Estimated by a model fitted to DFT

With ML-predicted r2SCAN, we obtain for Pd on interstitial sites carrying total charge +3 in ZnO (wurtzite) a rate-limiting migration barrier of 0.84 eV. With ML-estimated HSE06, we obtain for Cr at an interstitial site in the first coordination shell of Ti on the Ga sublattice in β-Ga2O3 a binding energy (positive if they attract) (Ti_Ga(+1) + Cr_i(+2) → Ti_Ga–Cr_i(+3)) of -0.75 eV. With ML-estimated HSE06, we obtain for an extra Ni atom between lattice sites and a vacancy on the As sublattice on neighbouring sites in zinc-blende GaAs [F-43m] (remark: shallow levels aren't counted) an energy of the 0/-1 transition above the valence band top of 0.77 eV. Calculations on Co_int^+3 in zinc-blende ZnS with ML-predicted r2SCAN yield an energy barrier for diffusion (excluding formation) of 1.12 eV. With ML-estimated HSE06, we obtain for Ag on Si's site next to interstitial C in Si-I (remark: shallow levels aren't counted) a E_C − ε(+1/0) of 0.87 eV. Calculations on the B_Si-F_C complex in 4H-SiC with estimated HSE06 (remark: shallow levels aren't counted) yield a (+1/0) level measured from the valence band maximum of 1.9 eV. Calculations on hafnium replacing a gallium atom paired with a gallium atom at an interstitial site in wurtzite GaN [P63mc] with ML-predicted HSE06 (remark: shallow levels aren't counted) yield a +2/0 charge-state transition energy above the VBM of 2.83 eV. Calculations on Ba in place of one Hf atom paired with the Hf vacancy in monoclinic HfO2 [P21/c] with estimated HSE06 yield a complex binding energy for total charge -6 of -0.52 eV. Calculations on the O interstitial paired with Mn at an interstitial site at nearest-neighbour distance in crystalline InGaZnO4, with Ga and Zn ordered in rows with ML-predicted HSE06 yield a binding energy (positive if they attract) (Mn_i(+1) + O_i(-2) → Mn_i–O_i(-1)) of 1.52 eV. With ML-estimated HSE06, we obtain for a single Si atom replacing In adjacent to Lu on the In sublattice in zinc-blende InP a binding energy associated with Lu_In(0) + Si_In(+1) → Lu_In–Si_In(+1) of 0.04 eV. Calculations on Sn on the Zr sublattice adjacent to one Ba atom in place of a host Zr atom in monoclinic ZrO2 [P21/c] with ML-predicted HSE06 (remark: shallow levels aren't counted) yield a transition level above valence band (-2/-4) of 4.59 eV. Calculations on Hf in interstitial configuration in charge state +2 in germanium with ML-predicted HSE06 yield a long-range migration barrier of 1.76 eV.